# Estimates from a network trained on simulations for known or invented materials (not simulated directly)

compound	functional	remark	electron barrier from the first layer into the second [eV]
interface of PbTiO₃ with Bi₀.₅La₀.₅InO₃, coherently strained to (001)-oriented AgNbO₃	an ML model of a dielectric-dependent hybrid with spin–orbit coupling	this method failed a lab check	1.33